Approximate values from a learned model (not first-principles results)

Crystal; Method; Remark; Interfacial work of separation [J m-2]
bilayer GeI2; ML-r2SCAN+rVV10; this method failed a lab check; 0.202